{"formula": "Cr8AlMgB5", "sg": "I4/m", "xc": "ML-DFT (r2SCAN)", "estimated energy band gap [eV]": 0.0}
{"formula": "a-Te0.8Si0.15Al0.05O1.98", "xc": "ML-r2SCAN+rVV10", "remark": "a learned potential made the glass", "dens. [g/cm³]": 5.1}
{"formula": "Si0.625Ge0.34375Sn0.03125/silicon heterostructure, strained to GaAs (001)", "xc": "ML-HSE06 + spin-orbit coupling", "remark": "this method failed a lab check", "valence-band edge of the first layer above that of the second layer [eV]": 0.2}
{"formula": "Zn7Au4Ba3", "sg": "P2/c", "xc": "ML-DFT (r2SCAN)", "estimated energy band gap [eV]": 0.0}